Compound, Space group, System, Method, Remark, Result
In0.125Al0.75Ga0.125As/In0.6875Al0.1875Ga0.125As heterojunction on InAs(001), -, -, ML-HSE06+SOC, this method failed a lab check, conduction band offset ΔEc (positive if lower in In0.125Al0.75Ga0.125As) -0.63 eV
Sr2Hg3H10, "C2/m, #12", (110) surface, ML-r²SCAN, -, surface energy σ 0.24 J m⁻²
SeO3 (selenium(VI) oxide), "P-1, #2", "interstitial H atom, in the growth that favours it most", ML-r2SCAN with HSE06 band edges, further charges may be stable, defect formation energy E^f for a mid-gap Fermi level 0.41 eV
ScCr4IrO12, "R3m, #160", -, ML-r2SCAN+U, -, plasma frequency 0.59 eV
Sb3MgAu4, "Im-3m, #229", -, ML-r²SCAN, -, ħω_p (r²SCAN) 7.94 eV
cubic carbon(100) on trigonal InSiTe3(0001), -, -, ML-r2SCAN+rVV10 with HSE06 band edges, -, valence band offset ΔEv (positive if lower in InSiTe3) -0.90 eV
AlxGa1−xSb (x = 0.75)/InAs1−xSbx (x = 0.1875) heterojunction on GaSb(001), -, -, ML-HSE06+SOC, this method failed a lab check, valence band offset ΔEv (positive if lower in InAs0.8125Sb0.1875) 0.09 eV
NaKWS4, "P21/m, #11", -, ML-r2SCAN+rVV10, -, hole effective mass 1.40 m_0
Hf3Ir4Bi4, "I-42m, #121", -, ML-r²SCAN, -, hole effective mass 0.49 m_0
ZnxMg1−xSe (x = 0.8125)/Al0.1875Ga0.8125P0.5625Sb0.4375 heterojunction on Zn0.6875Cd0.3125S(001), -, -, ML-HSE06+SOC, this method failed a lab check, conduction band offset ΔEc (positive if lower in Zn0.8125Mg0.1875Se) 0.04 eV
calcium zirconate/BaxSr1−xTiO3 (x = 0.5) heterojunction on Ba0.5Pb0.5Hf0.25Sn0.75O3(001), -, -, an ML model of a dielectric-dependent hybrid+SOC, this method failed a lab check, conduction band offset ΔEc (positive if lower in CaZrO3) -2.11 eV
ordered YAg3SBr3.5Cl0.5, "P4mm, #99", -, ML-r²SCAN, -, bulk elastic modulus 36.8 GPa
Ta3Ga5, Cmmm, -, ML-r²SCAN, -, shear modulus μ 72 GPa
Y4CP, "P-1, #2", "neutral C vacancy, C-rich", ML-r²SCAN, -, E_f 1.67 eV
Sb0.49Se0.4Te0.11 glass, -, -, ML-r2SCAN+D3, a learned potential made the glass, predicted Eg (without band tails) 1.19 eV
R-3m LiCoO2(10-14) on I-42d CuInSe2(110), -, -, ML-r2SCAN+rVV10 with HSE06 band edges, -, valence band offset ΔEv (positive if lower in CuInSe2) -1.41 eV
tetragonal InGaP2(100) [zincblende (110)] on cubic cadmium sulfide (110), -, -, ML-r2SCAN+rVV10 with HSE06 band edges, -, valence band offset ΔEv (positive if lower in CdS) 1.06 eV
tantalum(V) nitride (110)–ruthenium(0001) interface, -, -, ML-r2SCAN+rVV10, this method failed a lab check, ideal work of separation 2.34 J m⁻²
VSe4I, "C2/c, #15", (100) surface, ML-r2SCAN+rVV10, -, work function Φ 5.40 eV
rhodium germanide in contact with c-BN(001), -, -, ML-r2SCAN with HSE06 band edges, this method failed a lab check, barrier height ΦBn 3.47 eV
V3Ge, "Pmmn, #59", "neutral vanadium vacancy, V-rich", ML-r²SCAN, -, E_f 1.64 eV
ordered Ca0.25Sr0.75Br2, "Pm-3m, #221", at 300 K, ML-r²SCAN, -, monoisotopic lattice thermal conductivity 0.98 W/m·K
vanadium dihydride in contact with zinc sulfide (110), -, -, ML-r²SCAN, -, interfacial energy γ 1.03 J m⁻²
LaSmV2O8, "C2/c, #15", -, ML-r²SCAN, -, εs 14.1